Compound & Space group & Method & Abbe value \\
\hline
ScGeNbO6 & Pmmn & ML-r2SCAN shifted to the HSE06 gap & 30.4 \\
Ba2Ga2O5 & Pbca & ML-r2SCAN shifted to the HSE06 gap & 40.2 \\
C$_{7}$H$_{11}$BrAgN$_{2}$O & P$\bar{1}$, #2 & ML-r2SCAN+rVV10 shifted to the HSE06 gap & 29.1 \\
calcium manganese titanium oxide Ca$_{2}$MnTiO$_{6}$ & P2$_{1}$/c, #14 & ML-r2SCAN shifted to the HSE06 gap & 11.7 \\
Gd2Si2O7 & Fd-3m & ML-r2SCAN shifted to the HSE06 gap+SOC & 57.4 \\
Ca$_{2}$P$_{2}$O$_{7}$ (calcium pyrophosphate) & C2/m, #12 & ML-r2SCAN shifted to the HSE06 gap & 77 \\
RbBe$_{2}$PH$_{2}$ & Cmcm, #63 & ML-r2SCAN shifted to the HSE06 gap & 18.6 \\
NbAlAs$_{2}$F$_{16}$ & I$\bar{4}$2m, #121 & ML-r2SCAN+rVV10 shifted to the HSE06 gap & 51.6 \\
Na3MnTl3F16 & P21 & ML-r2SCAN+rVV10 shifted to the HSE06 gap & 27.4 \\
Bi(SeO$_{3}$)Br & Pnma, #62 & ML-r2SCAN shifted to the HSE06 gap & 21.7 \\
sodium scandium zirconium oxide NaScZrO$_{4}$ & Pmc2$_{1}$, #26 & ML-r2SCAN shifted to the HSE06 gap & 39.8 \\
HoI$_{2}$Br & Cmcm, #63 & ML-r2SCAN+rVV10 shifted to the HSE06 gap & 17.1 \\
HfMnVFeO$_{8}$ & Pnc2, #30 & ML-r2SCAN+U shifted to the HSE06 gap & 9.4 \\
RePO$_{2}$F$_{8}$ & Amm2, #38 & ML-r2SCAN+rVV10 shifted to the HSE06 gap & 40.9 \\
cesium manganese sulfide Cs$_{2}$MnS$_{2}$ & Ibam, #72 & ML-r2SCAN+rVV10 shifted to the HSE06 gap & 16.7 \\
lithium strontium cobalt chloride LiSrCoCl$_{6}$ & P2$_{1}$/c, #14 & ML-r2SCAN+U shifted to the HSE06 gap & 7.2 \\
CuSi$_{2}$BSe$_{4}$ & I$\bar{4}$2m, #121 & ML-r2SCAN shifted to the HSE06 gap & 9.6 \\
RbLi2SbS4 & I-42m & ML-r2SCAN+rVV10 shifted to the HSE06 gap & 15.6 \\
SrMg2(VO4)2 & R-3 & ML-r2SCAN shifted to the HSE06 gap & 29.3 \\
radium manganese plutonium oxide Ra$_{2}$MnPuO$_{6}$ & Fmmm, #69 & ML-r2SCAN+U shifted to the HSE06 gap & 12.8 \\
CaY$_{4}$CoNi$_{2}$Ge$_{4}$O$_{18}$ & R$\bar{3}$, #148 & ML-r2SCAN+U shifted to the HSE06 gap & 44.7 \\
Sc$_{3}$O$_{4}$Br & Cmcm, #63 & ML-r2SCAN shifted to the HSE06 gap & 37.4 \\
CoHfSbO$_{6}$ & P4$_{2}$nm, #102 & ML-r2SCAN+U shifted to the HSE06 gap & 13.7 \\
strontium magnesium oxide SrMgO$_{2}$ & I$\bar{4}$2m, #121 & ML-r2SCAN+U shifted to the HSE06 gap & 39.5 \\